Output of a DFT surrogate for materials that may not exist:

[ML-r2SCAN+D3] amorphous SiAsTeSe (atomic ratio Si:As:Te:Se = 14:12:51:23) (remark: a learned potential made the glass): formation energy = -0.02 eV/atom
[ML-r²SCAN] amorphous Si–Y–O–N (35.9 at.% Si, 1.5 at.% Y, 39.4 at.% O and 23.1 at.% N) (remark: a learned potential made the glass): formation energy = -2.14 eV/atom
[ML-r2SCAN+D3] amorphous SiAsS (atomic ratio Si:As:S = 7:16:77) (remark: a learned potential made the glass): formation energy = -0.12 eV/atom
[ML-r²SCAN] amorphous Y76Si24 oxide (remark: a learned potential made the glass): formation energy = -3.47 eV/atom
[ML-r²SCAN] amorphous Si–Sr–O–N (30.9 at.% Si, 4.6 at.% Sr, 60.6 at.% O and 3.9 at.% N) (remark: a learned potential made the glass): formation energy = -2.82 eV/atom
[ML-r²SCAN] amorphous Sc–Si–Mg–O–N (19.7 at.% Sc, 16.7 at.% Si, 5.4 at.% Mg, 37.8 at.% O and 20.4 at.% N) (remark: a learned potential made the glass): formation energy = -2.57 eV/atom
[ML-r2SCAN+D3] amorphous Sb16Se84 (remark: a learned potential made the glass): formation energy = 0.02 eV/atom
[ML-r²SCAN] amorphous Si–Sr–O (27.8 at.% Si, 8.3 at.% Sr and 63.9 at.% O) (remark: a learned potential made the glass): formation energy = -3.02 eV/atom
[ML-r²SCAN] amorphous Si–Al–Ti–O (25.9 at.% Si, 6.9 at.% Al, 1.7 at.% Ti and 65.5 at.% O) (remark: a learned potential made the glass): formation energy = -2.95 eV/atom
[ML-r2SCAN+D3] amorphous Ga16Si4S73Se7 (remark: a learned potential made the glass): formation energy = -0.24 eV/atom
[ML-r²SCAN] amorphous Si–La–Y–O (16.8 at.% Si, 12.8 at.% La, 7 at.% Y and 63.4 at.% O) (remark: a learned potential made the glass): formation energy = -3.41 eV/atom
[ML-r²SCAN] amorphous Si–Sn–O (25.3 at.% Si, 8 at.% Sn and 66.7 at.% O) (remark: a learned potential made the glass): formation energy = -2.68 eV/atom
[ML-r2SCAN+D3] amorphous GeSiSbSe (atomic ratio Ge:Si:Sb:Se = 42:15:11:32) (remark: a learned potential made the glass): formation energy = -0.05 eV/atom
[ML-r²SCAN] amorphous Al–Y–Si–O (24.8 at.% Al, 7.4 at.% Y, 6.6 at.% Si and 61.3 at.% O) (remark: a learned potential made the glass): formation energy = -3.23 eV/atom
[ML-r²SCAN] amorphous Si–Ta–Y–O–N (19.2 at.% Si, 12.7 at.% Ta, 4.3 at.% Y, 38.3 at.% O and 25.5 at.% N) (remark: a learned potential made the glass): formation energy = -2.19 eV/atom
[ML-r2SCAN+D3] amorphous AsTeSe (atomic ratio As:Te:Se = 13:76:11) (remark: a learned potential made the glass): formation energy = 0.11 eV/atom